Rough figures, taken from calculations and perturbed at random

Formula  Space group  System  Functional  Remark  Result
4H-SiC  P63mc  extra H atom between lattice sites next to B at a site normally held by Si  approximate HSE06  -  binding energy with pair and constituents neutral 4.42 eV
β-Ga2O3  C2/m  nearest-neighbour configuration of Zn occupying one Ga site and Be on the Ga sublattice  approximate HSE06  the host may rearrange around Be_Ga–Zn_Ga(+1)  energy gain upon Be_Ga(0) + Zn_Ga(+1) → Be_Ga–Zn_Ga(+1) 0.45 eV
m-HfO2  -  C on the O sublattice next to the H_i defect  approximate HSE06  -  energy released by the reaction C_O(-2) + H_i(+1) → C_O–H_i(-1) 1.99 eV
wurtzite AlN  -  Zr in place of one Al atom beside O at a N site  approximate HSE06  -  binding energy of the -1 complex 1.59 eV
θ-Al2O3  C2/m  N_O-V_O complex  approximate HSE06  -  binding energy with pair and constituents neutral 1.64 eV
quartz-type GeO2  -  F on O's site next to Si on Ge's site  approximate HSE06  F_O–Si_Ge(-1) has rearranged away from the named sites  equilibrium binding energy at the conduction band's bottom -0.35 eV
diamond cubic Si  Fd-3m  In on Si's site next to interstitial Si  approximate HSE06  -  binding energy with the Fermi level at mid-gap 1.01 eV
rhombohedral LaAlO3  -  Hf at an Al site next to substitutional Hf on the Al sublattice  approximate HSE06  -  complex binding energy with E_F at the valence band's top -0.02 eV
InGaZnO4  P2/m  first-neighbour pair formed by the V_Ga defect and Sn on the In sublattice, an ordered alloy  approximate HSE06  Sn_In–v_Ga(+3) can rearrange into a lower defect; the host may rearrange around Sn_In–v_Ga(+3); the host may rearrange around v_Ga(0); v_Ga can rearrange into a lower defect  energy released by the reaction Sn_In(+1) + v_Ga(0) + 2 h⁺ → Sn_In–v_Ga(+3) 0.74 eV
bixbyite In2O3  Ia-3  C in place of one O atom next to F replacing an O atom  approximate HSE06  -  binding energy (positive if they attract) (C_O(+2) + F_O(+1) + 2 e⁻ → C_O–F_O(+1)) 0.08 eV
monoclinic ZrO2  -  La on the Zr sublattice adjacent to Si occupying one Zr site  approximate HSE06  -  binding energy (positive if they attract) (La_Zr(-1) + Si_Zr(0) → La_Zr–Si_Zr(-1)) 0.26 eV
zinc-blende GaAs  F-43m  Be_Ga substitution paired with an oxygen atom occupying an arsenic site  approximate HSE06  -  binding energy for all-neutral constituents 0.76 eV